A fitted model's guesses (not calculations):

Cu3Au(111) on NiSi2(111) (fluorite structure) / ML-r²SCAN+rVV10 (remark: this method failed a lab check) / work of separation: 2.5 J/m²
TiAl on Si(001) / ML-r2SCAN meta-GGA / interface energy: 0.4 J/m²
NbSnB3Br3F30 in P2/m / ML-HSE06+D3 / estimated band gap: 2.6 eV
Mo2B–Si (100) interface, with Te segregation / ML-r²SCAN with HSE06 band edges (remark: this method failed a lab check) / electron barrier: 0.4 eV
hafnium (Hf) in P63/mmc, isolated Co solute atom / ML-r2SCAN meta-GGA / heat of solution from its element: 1.1 eV
cadmium germanium arsenide (CdGeAs2) in I-42d, interstitial hydrogen atom / an ML model of the study of a defect (r²SCAN, against HSE06's band edges) (remark: further charges may be stable) / defect's formation energy in mid-gap, under the growth that favours it: 1.3 eV
Ba1 Ni1 O4 Si1 in Imma, (101) slab, from the bulk band edges / ML-r²SCAN+U / ionization potential: 3.5 eV
melt-quenched amorphous Si0.09Se0.05S0.86 / ML-r²SCAN with HSE06's shift (remark: a learned potential made the glass; this method failed a lab check) / estimated Tauc gap: 2.4 eV